Estimated by a model fitted to DFT

[estimated r2SCAN] BN (space group F-43m), migration of interstitial Cu, zinc-blende, charge 0: migration barrier = 0.77 eV
[surrogate r2SCAN] Si, vacancy-mediated vanadium diffusion on the Si sublattice, +2 charge state: migration barrier = 1.8 eV